Formula; Space group; Case; Functional; Result
SrMgVO4F; C2/c; -; ML-r2SCAN; combined IR intensity of all vibrational modes 4900 km/mol
HfNbB2; Amm2, no. 38; -; ML-r2SCAN; αs (opaque sample) 47.9 %
MgMn2PbO6; R3; at 300 K; ML-r2SCAN+U; polycrystalline lattice thermal conductivity (100 nm grain size) 2.98 W/m·K
lithium scandium pyrophosphate (LiScP2O7); P21, no. 4; -; ML-r2SCAN; Debye velocity 4.27 km s⁻¹